Surrogate-model predictions

1. Ti2GaN (10-10) on a tetragonal GeO2 (100) substrate: ML-predicted r2SCAN+rVV10 (remark: this method failed a lab check: work of separation) work of separation 2.1 J/m²
2. Hf2Ge (112) on a B6As (01-12) substrate: ML-predicted r2SCAN+rVV10 (remark: this method failed a lab check: work of separation) work of separation 3.6 J/m²
3. F-43m BeS(110) on C2/m BiSe2(100): ML-predicted r2SCAN+rVV10 work of separation 0.5 J/m²
4. Ta (100) on a Zr3GeO8 (101) substrate: ML-predicted r2SCAN+rVV10 (remark: this method failed a lab check: work of separation) work of separation 2.4 J/m²